Approximate values: calculated results with some random noise added.

Applied to a Σ13(320) grain boundary in molybdenum with one sulfur atom occupying interstice 3 and another replacing the host atom at the compressed site, approximate DFT (r2SCAN) gives the grain boundary segregation energy per defect as -2.43 eV.
Entry for a Σ5(210) grain boundary in Mo with O at interstitial site 1, S at interstitial site 2 and a vacancy at the loose site (2-fold supercell): approximate DFT (r2SCAN) grain boundary segregation energy per defect = about -1.5 eV.
Our approximate HSE06 (Ansatz, on a learned potential's structure, coarse mesh) estimate of the grain boundary segregation energy per defect for Cu Σ5(210) GB + C_i (site 2, ×2 cell) is about -1.1 eV.
The approximate r2SCAN (Ansatz, relaxing) prediction for the grain boundary segregation energy per defect of a Σ3(111) grain boundary in Cu with C in hole 3 and its roomy atom taken out and its tight atom taken out is -0.7 eV.
Note that the approximate r2SCAN+rVV10 (Ansatz, on a learned potential's structure, grain ang: 10, mesh ang: 24) grain boundary segregation energy per defect for a Σ13(134) iridium grain boundary with F substituted at the spacious site, N substituted at the compressed site and one C atom in interstitial void 3 is about -1.61 eV.
Within the approximate r2SCAN (VASP, on a learned potential's structure, cutoff ev: 450, mesh ang: 45, semicore: True) approximation, the grain boundary segregation energy per defect for the Σ3(111) GB in Mo with a vacancy at its compressed site takes the value -2.6 eV.
Result for the Cu Σ5(100) twist GB containing a vacancy at the expanded site, approximate r2SCAN (Ansatz, on a learned potential's structure, mesh ang: 32) level, grain boundary segregation energy per defect: about -0.74 eV.
For a (11-22) grain boundary in Ru with S at interstitial site 1 and vacancies at both the expanded site and the compressed site, the approximate DFT (r2SCAN) grain boundary segregation energy per defect is -1.9 eV.
For a Σ27(115) rhodium grain boundary with boron occupying interstice 1, we find the approximate r2SCAN (Ansatz, on a learned potential's structure, mesh ang: 36) grain boundary segregation energy per defect to be about -1.42 eV.
Evaluating the grain boundary segregation energy per defect for a Σ7(123) grain boundary in W with H at interstitial site 2 with approximate HSE06 (VASP, on a learned potential's structure, mesh ang: 19) gives -1.0 eV.
For a Σ11(113) grain boundary in molybdenum with carbon occupying interstitial position 2, the approximate HSE06 (VASP, on a learned potential's structure, coarse mesh) grain boundary segregation energy per defect is -2.7 eV.
For W Σ3(112) GB + C_i (site 1, 2× cell), the grain boundary segregation energy per defect expected from approximate r2SCAN (VASP, on a learned potential's structure, cutoff ev: 450, mesh ang: 32, semicore: True) is about -1.3 eV.
We consider a Σ19(116) Cu grain boundary with C at interstitial sites 1 and 3 and at the loose substitutional site in a 2-fold supercell, for which the approximate LDA (VASP, on a learned potential's structure) grain boundary segregation energy per defect is -0.80 eV.
For a (20-23) GB in Ru with O inserted in interstice 1, the grain boundary segregation energy per defect at the approximate DFT (r2SCAN) level of theory is about -2.93 eV.
For a Σ9(114) grain boundary in Mo with O in hole 1 and C in hole 2 and C for its tight atom, we find the approximate LDA (VASP, on a learned potential's structure) grain boundary segregation energy per defect to be -1.8 eV.
The grain boundary segregation energy per defect that approximate DFT (r2SCAN) assigns to a Σ13(510) grain boundary in Mo with C in hole 1 and C for its roomy atom is -0.58 eV.
At the approximate DFT (r2SCAN) level, the grain boundary segregation energy per defect for a Σ27(115) grain boundary in Rh with Cl in hole 1 and O in hole 3 and Si for its tight atom is about -1.0 eV.
